Provenance: each value below was estimated by a machine-learned model emulating the named method, and none was calculated or measured. Some random noise has been added.

Modelling the vacancy-centred Zn2V cluster in Si (Fd-3m) after capturing the Pt_i defect with surrogate HSE06, one finds that the neutral-interstitial binding energy is 3.7 eV.
Density functional theory with surrogate HSE06 puts the defect-pair binding energy (all species neutral, positive for attraction) for the nearest-neighbour pair of the Sc_Si substitutional defect and W at an interstitial site in SiGe at 2.0 eV.
The surrogate r2SCAN+rVV10 number for the impurity-modified work of separation of ZrO2-ended cubic perovskite-type BaZrO3(001) covered first with an amount of C equivalent to 1/4 ML and then with Cu(001) (remark: this method failed a lab check: a work of adhesion's change between two substrates) is 1.06 J/m².
If surrogate HSE06 is used for the O-on-Si substitution next to one Cu atom in an interstitial position in silicon, the resulting defect binding energy (pair and separate parts all uncharged, positive means bound) is about 1.74 eV.
The value we adopt for the surrogate r2SCAN relaxed separation energy per unit area of an interface holding 1.1e15 Cl atoms per square centimetre between Pt3Sn(111) and S-ended Ti2SC(0001) (211 MAX structure) (remark: not checked against measurements) is 0.0 J/m2.
Using surrogate r2SCAN, we find that the segregation energy per dopant atom for the W_i defect at the interface of Ge(111) with an overlayer of Bi (remark: an idealized interface) is about -1.22 eV.
The total binding energy (neutral cluster relative to all its separate neutral parts, positive if bound) that surrogate HSE06 assigns to the BeNV cluster in Ge is about 2.4 eV.
For the O interstitial bound to a cluster of one Se substituted next to a vacancy in Ge, the trap binding energy (last interstitial only, all species neutral, positive if trapped) at the surrogate HSE06 level of theory is 1.4 eV.
